Rough figures, taken from calculations and perturbed at random

{"formula": "diamond cubic silicon", "sg": "Fd-3m, No. 227", "case": "Sn-Au pair (Sn_Si–Au_Si)", "xc": "approximate HSE06", "complex binding energy (positive if bound) for neutral defects [eV]": 0.49}
{"formula": "monoclinic ZrO2", "sg": "P21/c", "case": "Si on Zr's site next to Y on Zr's site", "xc": "approximate HSE06", "remark": "the host may rearrange around Si_Zr–Y_Zr(+1)", "charge-state transition level (0/+1) under the CBM [eV]": 4.45}